Machine-learning estimates for known or invented materials (not simulated directly).

an ML model of the study of a defect (r2SCAN, against HSE06's band edges) run on molybdic oxide [P21/c], Nb-for-Mo substitution (Nb_Mo) (remark: further charges may be stable) finished: defect formation energy at mid-gap under the most favorable growth conditions = 2.00 eV